Neural-network predictions for possibly hypothetical materials (not first-principles results):

Li₃FrF₆ (P2₁/c) was studied in ML-r²SCAN+rVV10, where its conduction-band effective mass equals 9.6 m₀. Within an ML model of a dielectric-dependent hybrid with spin–orbit coupling, the LaSc₀.₂₅Lu₀.₇₅O₃–K₀.₅Ag₀.₅Ta₀.₇₅Sb₀.₂₅O₃ heterointerface, pseudomorphic on LaScO₃(001) (remark: this method failed a lab check) is found to have a valence band lineup (LaSc₀.₂₅Lu₀.₇₅O₃ measured from K₀.₅Ag₀.₅Ta₀.₇₅Sb₀.₂₅O₃) of 0.34 eV. Within ML-DFT-r2SCAN, K₃Na(SeS₄)₂ (P2₁/m) is found to have a conduction-band effective mass of 0.88 m₀. Within ML-r²SCAN+rVV10, the NaCl(100) [Fm3̄m]/Ar(111) [Fm3̄m] interface (remark: this method failed a lab check) is found to have an ideal work of separation of 0.12 J m-2. Within ML-DFT-r2SCAN, the Ti₅Sn₃–SiGe(100) interface is found to have an interfacial energy of 0.11 J m-2. Within ML-DFT-r2SCAN, Cu on InAlP2(110) is found to have an interfacial energy of 1.02 J m-2. Within ML-HSE06 with spin–orbit coupling, the HgCdSe (Hg content 50%)–AlSb heterointerface, pseudomorphic on In₀.₅Ga₀.₅Sb(001) (remark: this method failed a lab check) is found to have a conduction band lineup (AlSb measured from Hg₀.₅Cd₀.₅Se) of 1.55 eV. the NiSb–AlSb(110) interface was studied in ML-r²SCAN with HSE06 band edges (remark: this method failed a lab check), where its electron injection barrier equals 0.99 eV. the β-Al₀.₅In₀.₂₅Ga₁.₂₅O₃–β-Al₁.₂₅In₀.₂₅Ga₀.₅O₃ heterointerface, pseudomorphic on β-Ga₂O₃(001) was studied in an ML model of a dielectric-dependent hybrid with spin–orbit coupling (remark: this method failed a lab check), where its valence band lineup (β-Al₀.₅In₀.₂₅Ga₁.₂₅O₃ measured from β-Al₁.₂₅In₀.₂₅Ga₀.₅O₃) equals 0.28 eV. the Ga(010)/4H-structured SiC(101̄0) interface was studied in ML-r²SCAN+rVV10 with HSE06 band edges, where its electron injection barrier equals 1.64 eV. Rb2ZrGeSe4 (Pc) was studied in ML-DFT-r2SCAN, where its predicted electronic band gap equals 1.31 eV. beta-Sr₂GeN₂ was studied in ML-DFT-r2SCAN, where its predicted electronic band gap equals 0.00 eV. Within an ML model of the study of a defect (r²SCAN+rVV10, against HSE06's band edges), S-site Sb in PdGeS₃ (C2/m) (remark: further charges may be stable) is found to have a mid-gap defect formation energy in the most favourable chemical-potential limit of 1.68 eV. La on Mo's site in LaMoO4F (C2/m) was studied in ML-r²SCAN with HSE06 band edges (remark: further charges may be stable), where its (1+/0) defect level above the top of the valence band equals 2.01 eV. Within ML-DFT-r2SCAN, Nd₃Ga₅SiO₁₄ (P4₂/nmc) is found to have a hole effective mass of 6.0 m₀. As-site Sn in LiAl₂AsS₂ (I4̄m2) was studied in an ML model of the study of a defect (r²SCAN+rVV10, against HSE06's band edges) (remark: further charges may be stable), where its mid-gap defect formation energy in the most favourable chemical-potential limit equals 1.44 eV. The (110) surface of Ca2BeNiS4 (I-42m) was studied in ML-DFT-r2SCAN, where its surface energy σ equals 0.54 J m-2. The (311) facet of Ta₄Hf₃WSi₁₆ (P222) was studied in ML-RPBE, where its ΔE_N (RPBE) equals -0.87 eV. Ca₂Sn₂O₅Cl₂ (I4/mmm) was studied in ML-r²SCAN+rVV10, where its conduction-band effective mass equals 0.40 m₀. Within ML-DFT-r2SCAN, the (0001) facet of Ba₃Ta₆Ti₄O₂₆ (P6̄2m) is found to have an IP of 5.83 eV. the CuAu(101)/ThO₂(110) interface was studied in ML-r²SCAN+rVV10 with HSE06 band edges, where its electron injection barrier equals 3.58 eV. Within ML-DD-RSH-CAM, V on W's site in WO(P2O7) (C2/m) (remark: further charges may be stable) is found to have a (0/1−) defect level above the top of the valence band of 2.64 eV. ErAgSeS (P3m1) was studied in ML-DFT-HSE06 (remark: 4f levels left out), where its predicted electronic band gap equals 2.60 eV. Within an ML model of the study of adsorption in HSE06+D4 (starting from r²SCAN's structures), the (202̄1) facet of CoRhPd₂ (P6̄m2) is found to have an adsorption energy E_ads of OH calculated using HSE06 with the D4 dispersion correction of -0.10 eV. Within ML-r²SCAN+rVV10, glassy Hf–Si–Lu–O (19.6 at.% Hf, 11.5 at.% Si, 2.7 at.% Lu and 66.2 at.% O) (remark: a learned potential made the glass) is found to have an elastic modulus of 110 GPa. Within ML-r²SCAN+U, FeF₂ (P4₂/mnm) (remark: without LO-TO splitting) is found to have a highest Γ-point phonon frequency of 497 cm⁻¹. A neutral O monovacancy in MgO (O-rich) was studied in ML-r²SCAN+U, where its formation enthalpy equals 7.52 eV. Within ML-r²SCAN+rVV10 with HSE06 band edges, CdZnTe₂(100) [P4̄m2] [zincblende (110)] deposited on Si(100) [Fd3̄m], lattice match 3 is found to have a valence band lineup (CdZnTe₂ measured from Si) of -0.40 eV. The (210) facet of Ti₆Nb₂C₇ (P4₃32) was studied in an ML model of the study of adsorption in HSE06 (starting from r²SCAN's structures), where its Cl adsorption energy (HSE06) equals -2.49 eV. glassy Ge–Mg–Ta–O (20 at.% Ge, 8.4 at.% Mg, 6.7 at.% Ta and 65 at.% O) was studied in an ML model of a learned potential, where its mass density (ρ) equals 4.36 g cm⁻³. HgBe7Te8 (P21) was studied in ML-r²SCAN+rVV10, where its hole effective mass equals 0.51 m₀. Within ML-DFT-r2SCAN, La₄Zn₃In₂ (C2/m) is found to have a Drude plasma frequency of 2.20 eV.